Estimated by a model fitted to DFT

ML-predicted r2SCAN+rVV10 predicts that a film of NiSb2 (010) on Ir (100) has a W_sep of 2.93 J m-2.
ML-predicted r2SCAN+rVV10 predicts that Pnma Ca3SiO(001) on Cmce KO(110) has a W_sep of 1.2 J m-2.
ML-predicted r2SCAN+rVV10 predicts that a film of ScAl3 (110) on Co2MnGa (110) has a W_sep of 3.67 J m-2.
ML-predicted r2SCAN+rVV10 gives a film of PdSb2 (110) on CuInS2 (110) (remark: this method failed a lab check: work of separation) a W_sep of 0.98 J m-2.
ML-predicted r2SCAN+rVV10 predicts that I41md NbP(001) on R-3c GaF3(10-14) (remark: this method failed a lab check: work of separation) has a W_sep of 2.39 J m-2.
ML-predicted r2SCAN+rVV10 predicts that a film of Si2N2O (010) on AlAsO4 (0001) has a W_sep of 2.24 J m-2.
ML-predicted r2SCAN+rVV10 predicts that a film of HoS (100) on NbRu (110) has a W_sep of 2.39 J m-2.
ML-predicted r2SCAN+rVV10 gives a film of Fe3C (010) on MgB2 (10-10) a W_sep of 5.14 J m-2.
ML-predicted r2SCAN+rVV10 gives a film of LiPd (10-10) on SrCN2 (11-20) (remark: this method failed a lab check: work of separation) a W_sep of 1.07 J m-2.
ML-predicted r2SCAN+rVV10 predicts that a film of TbMg (110) on BaZrO3 (110) (remark: this method failed a lab check: work of separation) has a W_sep of 1.62 J m-2.
ML-predicted r2SCAN+rVV10 predicts that a film of cubic SrZrO3 (100) on HfO2 (010) (Pbca) has a W_sep of 1.94 J m-2.
ML-predicted r2SCAN+rVV10 gives a film of SrPd2 (100) on SrHfO3 (010) (remark: this method failed a lab check: work of separation) a W_sep of 1.48 J m-2.
ML-predicted r2SCAN+rVV10 gives a film of rhombohedral GeTe (11-20) on BaHCl (001) a W_sep of 0.33 J m-2.
ML-predicted r2SCAN+rVV10 predicts that Pb(001) on YOF(0001) (rhombohedral oxyfluoride structure) (remark: this method failed a lab check: a work of adhesion's change between two substrates) has a W_sep of 0.32 J m-2.
ML-predicted r2SCAN+rVV10 predicts that a film of CdZnTe2 (112) [zincblende (110)] on V2O5 (001) has a W_sep of 0.47 J m-2.
ML-predicted r2SCAN+rVV10 gives a film of WC (10-10) on TlBiS2 (01-12) (remark: this method failed a lab check: work of separation) a W_sep of 1.07 J m-2.
ML-predicted r2SCAN+rVV10 predicts that P63/mmc Hf(10-10) on Cmcm TaB(010) has a W_sep of 5.28 J m-2.
ML-predicted r2SCAN+rVV10 gives Imm2 Cu2SnTe3(101) on P63/mmc CuS(0001) a W_sep of 0.8 J m-2.
ML-predicted r2SCAN+rVV10 gives Mg (0001)/YB-terminated YB2 (11−21) (aluminium diboride type) (remark: this method has passed no lab check, and failed one on pairs that react) a W_sep of 1.76 J m-2.
ML-predicted r2SCAN+rVV10 predicts that Pnma PdGe(111) on Im-3m W(110) has a W_sep of 3.72 J m-2.
ML-predicted r2SCAN+rVV10 predicts that a film of TiSe (10-10) on ZrC (100) has a W_sep of 1.53 J m-2.
ML-predicted r2SCAN+rVV10 predicts that Pm-3n V3Sn(100) on Pnma TiSi(110) has a W_sep of 3.98 J m-2.
ML-predicted r2SCAN+rVV10 gives a film of NbPd3 (112) on TeO2 (100) (remark: this method failed a lab check: work of separation) a W_sep of 2 J m-2.
ML-predicted r2SCAN+rVV10 gives a film of V3B2 (100) on Nb6C5 (11-1) a W_sep of 4.73 J m-2.
ML-predicted r2SCAN+rVV10 predicts that a film of Nb2AlC (0001) on ZrB12 (100) has a W_sep of 4.89 J m-2.
ML-predicted r2SCAN+rVV10 gives a film of LaPt2 (110) on MgO2H2 (0001) (remark: this method failed a lab check: work of separation) a W_sep of 1.12 J m-2.
ML-predicted r2SCAN+rVV10 gives a film of Au (110) on Si2CN4 (100) (remark: this method failed a lab check: work of separation) a W_sep of 1.05 J m-2.
ML-predicted r2SCAN+rVV10 predicts that Sr (111)/O-terminated PtCoO2 (0001) (delafossite type) (remark: this method has passed no lab check, and failed one on pairs that react) has a W_sep of 4.58 J m-2.
ML-predicted r2SCAN+rVV10 predicts that a film of CrO2 (101) on HfW2 (100) has a W_sep of 4.33 J m-2.
ML-predicted r2SCAN+rVV10 gives Ru (0001)/MgSiN2 (100) (β-NaFeO2 type) (remark: this method failed its lab check) a W_sep of 2.58 J m-2.
ML-predicted r2SCAN+rVV10 gives Cu3Au (111)/N-terminated Ta2N (11−21) (ε-Fe2N type) (remark: this method has passed no lab check, and failed one on pairs that react) a W_sep of 2.05 J m-2.
ML-predicted r2SCAN+rVV10 predicts that a film of TaNi2 (112) on TiAlN2 (001) [rock salt (100)] has a W_sep of 3.84 J m-2.